Values estimated by a neural network for possibly hypothetical materials

Formula	Space group	Functional	Formation energy from the elements [eV atom⁻¹]
LiY2HO3	Immm	ML-r2SCAN	-2.82